formula  space group  method  B0 [GPa]
Ca4Au5In  P4/mmm  ML-r2SCAN  61
SnMn14Sb  P-6m2, No. 187  ML-r2SCAN  68
GaZn3La4  R-3m, No. 166  ML-r2SCAN  49.9
W2Os6Cr2Zn3Ti9  R-3m, No. 166  ML-r2SCAN  204